# Values estimated by a neural network for materials that may not exist (not calculations)

ML-r²SCAN+rVV10 with HSE06 band edges predicts that Re(0001) on scheelite-type LiYF$_{4}$(112) has an n-type Schottky barrier height of 4.15 eV.